## TcSnO₃ (space group R-3), (0001) surface
ML-r2SCAN results
E_vac − E_VBM: 4.59 eV